Neural-network predictions for materials that may not exist

formula, symmetry, system, functional, remark, result
"Al0.75Ga0.25As0.25Sb0.75/In0.875Ga0.125As0.125P0.875, pseudomorphic on Al0.9375Ga0.0625Sb(001)", -, -, ML-HSE06 + SOC, this method failed a lab check, conduction-band edge of In0.875Ga0.125As0.125P0.875 above that of Al0.75Ga0.25As0.25Sb0.75 -0.88 eV
InPO4, C2221, "(110) surface, from the bulk band edges", ML-r²SCAN, -, valence band maximum below the vacuum level 8.35 eV